Calculated results with some random noise added

The Sn_{Ga}–Mg_{Ga} pair in α-GaN was studied in approximate DFT-HSE06, where its binding energy of the complex for n-type limit, EF = Ec (positive = bound) equals 0.47 eV.
Within approximate DFT-HSE06, the Sc_{Si}–C_{Si} pair in 4H-SiC is found to have a binding energy of the complex for C_{Si}^{0} + Sc_{Si}^{0} + h⁺ ⇌ (C_{Si}-Sc_{Si})^{+} (positive = bound) of 0.89 eV.